According to ML-r2SCAN, a neutral vacant As site (VAs) in Ni3As (space group #62) (As-rich limit) has a formation enthalpy of 2.46 eV.